Estimates for ideal, clean interfaces

I41/amd Sn(110) on I-42d CuInTe2(103) was studied in surrogate r2SCAN+rVV10 (remark: this method failed a lab check: work of separation), where its work of interfacial separation equals 0.75 J m-2. the C15 NdMg₂(110)/pyrite-type RuTe₂(110) interface was studied in surrogate r2SCAN+rVV10 (remark: this method failed a lab check: work of separation), where its work of interfacial separation equals 2.33 J m-2.